Task: estimate the ML-r²SCAN result for a dilute Sc impurity in fcc arsenic.
Answer: solution energy E_sol (elemental solute reference) -2.1 eV